Estimates from a network trained on simulations for real and hypothetical materials.

ML-DFT (r2SCAN) predicts that a dilute Cu solute in Sn (space group I41/amd) has a solution energy relative to the elemental solute of 0.7 eV.
ML-r²SCAN+rVV10 gives Os5Ga2Si6 (space group I4122) a conduction-band effective mass of 1.2 m₀.
ML-DFT (r2SCAN) gives melt-quenched amorphous Fe–Al–Ni–Ta (66 at.% Fe, 18 at.% Al, 11 at.% Ni and 5 at.% Ta) (remark: a learned potential made the glass) a per-atom formation energy of 0.0 eV atom⁻¹.
ML-HSE06 with spin–orbit coupling gives the AlP1−xSbx (x = 0.9375)/In0.4375Ga0.5625As0.5625P0.4375 heterojunction on a (001) AlAs0.25Sb0.75 substrate (remark: this method failed a lab check) a valence band lineup (AlP0.0625Sb0.9375 measured from In0.4375Ga0.5625As0.5625P0.4375) of 0.1 eV.
ML-r²SCAN+rVV10 with HSE06 band edges predicts that 1L SnSe2 supported on Cu(111) (remark: this method failed a lab check) has an electron injection barrier of 0.0 eV.
ML-r²SCAN+rVV10 gives rhombohedral RhSmSr3O6 (space group R-3c, #167) a conduction-band effective mass of 5 m₀.
ML-r²SCAN+rVV10 gives the tetragonal NaMgAs(101)/cubic BeS(110) interface (remark: this method failed a lab check) a W_sep of 0.3 J/m^2.
ML-DFT (r2SCAN) predicts that tetragonal Hf3ON3 (space group P4/mmm, #123) has a ΔHf of -2.2 eV atom⁻¹.
ML-PBEsol with spin–orbit coupling predicts that orthorhombic SnAlSc (space group Cmcm, #63) has an electron-phonon resistivity at 300 K of 21 μΩ·cm.
ML-HSE06 with spin–orbit coupling gives the ZnS1−xSex (x = 0.6875)/ZnS1−xSex (x = 0.125) heterojunction on a (001) GaAs substrate (remark: this method failed a lab check) a conduction band lineup (ZnS0.875Se0.125 measured from ZnS0.3125Se0.6875) of 0.1 eV.
ML-r²SCAN with HSE06 band edges predicts that a N-for-O substitution in tetragonal ordered Sr0.8Ca0.2O (space group I4/m, #87) (remark: further charges may be stable) has a (1+/0) donor level above the valence band of 1.2 eV.
ML-DFT (r2SCAN) predicts that orthorhombic YCsF4 (space group Cmcm, #63) has an average linear thermal expansion coefficient at room temperature of 20 ppm/K.